Machine-learning estimates, not calculations

According to ML-r2SCAN+rVV10, tetragonal SrWO4(001) with a spinel Co3O4(100) overlayer has a work of separation of 1.57 J/m².

At the ML-r2SCAN+rVV10 level, CuAu(101) on top of zabuyelite-type Li2CO3(001) (remark: this method failed a lab check: a work of adhesion's change between two substrates) shows a work of separation of 0.49 J/m².

At the ML-r2SCAN+rVV10 level, tetragonal CuAlSe2(101) with a hexagonal Mg3BN3(10-10) overlayer shows a work of separation of 1.13 J/m².

At the ML-r2SCAN+rVV10 level, orthorhombic Al4CO4(010) with a cubic CrN(100) overlayer shows a work of separation of 1.44 J/m².

At the ML-r2SCAN+rVV10 level, Fm-3m Al(110) on I4/mmm Pr2O2Te(101) (remark: this method failed a lab check: work of separation) shows a work of separation of 0.84 J/m².

According to ML-r2SCAN+rVV10, P6222 TaGe2(10-10) on I-42d CdSiAs2(110) (remark: this method failed a lab check: work of separation) has a work of separation of 1.53 J/m².

According to ML-r2SCAN+rVV10, tetragonal ZrO2(100) with a cubic BaMoO3(100) overlayer (remark: this method failed a lab check: work of separation) has a work of separation of 1.79 J/m².

At the ML-r2SCAN+rVV10 level, cubic Ge(111) with a rhombohedral Ti2O3(0001) overlayer (remark: this method failed a lab check: work of separation) shows a work of separation of 1.28 J/m².

At the ML-r2SCAN+rVV10 level, C2/m Ni3Sn4(001) on Pnma FeB(001) shows a work of separation of 3.02 J/m².

At the ML-r2SCAN+rVV10 level, Co(0001) on top of rock salt-type ZrN(110) (remark: this method has passed no lab check, and failed one on pairs that react) shows a work of separation of 3.39 J/m².

According to ML-r2SCAN+rVV10, fluorite-type NiSi2(110) with a TaN(11-20) [P-62m] overlayer has a work of separation of 1.57 J/m².

At the ML-r2SCAN+rVV10 level, hexagonal NbN(10-12) with a tetragonal CuAl2(101) overlayer shows a work of separation of 3.29 J/m².

According to ML-r2SCAN+rVV10, P4/mmm MnPt(101) on P63/mmc SrIn2P2(0001) (remark: this method failed a lab check: work of separation) has a work of separation of 2.15 J/m².

At the ML-r2SCAN+rVV10 level, rhombohedral NaLuS2(10-14) with a rock-salt HgPo(100) overlayer (remark: this method failed a lab check: work of separation) shows a work of separation of 0.51 J/m².

At the ML-r2SCAN+rVV10 level, zircon-type ZrSiO4(110) with an orthorhombic SrSn(010) overlayer (remark: this method failed a lab check: work of separation) shows a work of separation of 0.91 J/m².

At the ML-r2SCAN+rVV10 level, Fm-3m Al(111) on P21/m HfSe3(001) (remark: this method failed a lab check: work of separation) shows a work of separation of 0.73 J/m².

According to ML-r2SCAN+rVV10, orthorhombic SrBi2Ta2O9(100) with a cubic Pd3Sn(100) overlayer (remark: this method failed a lab check: work of separation) has a work of separation of 1.31 J/m².

At the ML-r2SCAN+rVV10 level, tetragonal InGaAs2(001) [zincblende (100)] with a cubic ZnGa2O4(100) overlayer shows a work of separation of 1.54 J/m².

At the ML-r2SCAN+rVV10 level, C15 HfMo2(111) with a tetragonal Ta3B2(100) overlayer shows a work of separation of 5.3 J/m².

According to ML-r2SCAN+rVV10, hexagonal PdTe(10-10) with an orthorhombic Mo2C(111) overlayer has a work of separation of 2.66 J/m².

At the ML-r2SCAN+rVV10 level, tetragonal AgInS2(110) with a cubic NiAl(110) overlayer (remark: this method failed a lab check: work of separation) shows a work of separation of 1.41 J/m².

According to ML-r2SCAN+rVV10, rhombohedral BaGeF6(01-12) with a β-WP2(021) overlayer (remark: this method failed a lab check: work of separation) has a work of separation of 0.45 J/m².

At the ML-r2SCAN+rVV10 level, tetragonal CuAl2(110) with a hexagonal ScTe(10-10) overlayer shows a work of separation of 0.72 J/m².

At the ML-r2SCAN+rVV10 level, tetragonal ZnSnAs2(110) with a rhombohedral Bi2Se3(0001) overlayer shows a work of separation of 0.22 J/m².

According to ML-r2SCAN+rVV10, Pnma SrRuO3(010) on P6/mmm SrPd5(10-10) has a work of separation of 2.11 J/m².

At the ML-r2SCAN+rVV10 level, tetragonal Nb5Ge3(110) with a fcc Pt(111) overlayer shows a work of separation of 5.27 J/m².

At the ML-r2SCAN+rVV10 level, rock-salt LiF(100) with a CsCl-type ThTe(110) overlayer (remark: this method failed a lab check: work of separation) shows a work of separation of 0.58 J/m².

At the ML-r2SCAN+rVV10 level, cubic CrN(100) with a cubic PtP2(100) overlayer shows a work of separation of 1.43 J/m².

According to ML-r2SCAN+rVV10, Pm-3m LaMg(100) on Fm-3m LiH(100) (remark: this method failed a lab check: work of separation) has a work of separation of 0.43 J/m².

According to ML-r2SCAN+rVV10, Sr(111) on top of β-YF3-type YF3(111) (remark: this method failed a lab check: a work of adhesion's change between two substrates) has a work of separation of 0.8 J/m².

At the ML-r2SCAN+rVV10 level, P3121 AlAsO4(0001) on P63/mmc GaSe(0001) shows a work of separation of 0.35 J/m².

At the ML-r2SCAN+rVV10 level, cubic K2Se(110) with a tetragonal Zn3P2(100) overlayer shows a work of separation of 0.78 J/m².